Surrogate-model predictions

P63/mmc Tl(10-10) deposited on P4/mmm TiAl(110) / ML-predicted r²SCAN+rVV10 / W_sep 1.59 J/m^2
P4/mbm Hf3Si2(111) deposited on Cmcm ScSi(001) / ML-predicted r²SCAN+rVV10 / W_sep 2.86 J/m^2
interface between CuPd(110) and Al2O3(11−20) (corundum type) / ML-predicted r²SCAN+rVV10 (remark: this method failed a lab check: a work of adhesion's change between two substrates) / W_sep 1.35 J/m^2
Ce(111) on VN(110) (rock salt structure) / ML-predicted r²SCAN+rVV10 (remark: this method has passed no lab check, and failed one on pairs that react) / W_sep 3.81 J/m^2
I4/mcm CoSn2(110) on Im-3m W(100) / ML-predicted r²SCAN+rVV10 / W_sep 4.12 J/m^2
P63/mmc Ti(10-11) deposited on R-3m Ti8C5(01-15) / ML-predicted r²SCAN+rVV10 / W_sep 4.44 J/m^2
I4/mmm Pr2O2Te(101) on Pnma SrGd2O4(100) / ML-predicted r²SCAN+rVV10 / W_sep 1.07 J/m^2
Pm-3m CuAu3(100) on Pm-3m BaNbO3(100) / ML-predicted r²SCAN+rVV10 / W_sep 1.76 J/m^2
R-3m Bi4Se3(0001) deposited on Cmcm ZrSi(001) / ML-predicted r²SCAN+rVV10 / W_sep 1.36 J/m^2
P63/mmc Be(10-10) deposited on Fd-3m TiW(100) [bcc (100)] / ML-predicted r²SCAN+rVV10 / W_sep 4.01 J/m^2
Pmmn Cu3Al(100) on R-3m LiPb(01-12) / ML-predicted r²SCAN+rVV10 / W_sep 1.56 J/m^2
interface between Ru(0001) and δ-MoN-structured MoN(0001) / ML-predicted r²SCAN+rVV10 (remark: this method has passed no lab check, and failed one on pairs that react) / W_sep 3.97 J/m^2
I4/mmm TiH2(101) deposited on C2/m Ni3Sn4(100) / ML-predicted r²SCAN+rVV10 / W_sep 2.28 J/m^2
Fm-3m Co(110) deposited on P-3m1 HfS2(0001) / ML-predicted r²SCAN+rVV10 (remark: this method failed a lab check: work of separation) / W_sep 1.23 J/m^2
I-42d AgInSe2(101) deposited on Fm-3m KCl(110) / ML-predicted r²SCAN+rVV10 / W_sep 0.3 J/m^2
Fm-3m RbH(100) on Fm-3m AgBr(100) / ML-predicted r²SCAN+rVV10 / W_sep 0.78 J/m^2
R32 Ni3S2(10-11) deposited on P42/mnm IrO2(110) / ML-predicted r²SCAN+rVV10 / W_sep 1.55 J/m^2
C2/m CuAl(10-1) deposited on Pnnm PtGe2(010) / ML-predicted r²SCAN+rVV10 / W_sep 2.16 J/m^2
P4/mmm PdHg(111) deposited on R-3m RbTmS2(0001) / ML-predicted r²SCAN+rVV10 (remark: this method failed a lab check: work of separation) / W_sep 0.46 J/m^2
Pm-3m SmRh(110) deposited on P-3m1 Ba5Nb4O15(0001) / ML-predicted r²SCAN+rVV10 (remark: this method failed a lab check: work of separation) / W_sep 1.5 J/m^2
Pmn21 Ag3PS4(100) on P-3m1 Ge2As2Te5(0001) / ML-predicted r²SCAN+rVV10 / W_sep 0.35 J/m^2
I4/m Ti4O5(001) deposited on Pm-3n V3Si(100) / ML-predicted r²SCAN+rVV10 / W_sep 3.2 J/m^2
Pm-3n V3Ge(110) deposited on Cmcm Nb2B3(010) / ML-predicted r²SCAN+rVV10 / W_sep 5.56 J/m^2
Fd-3m Ti2C(111) on Fm-3m Ca(111) / ML-predicted r²SCAN+rVV10 / W_sep 2.26 J/m^2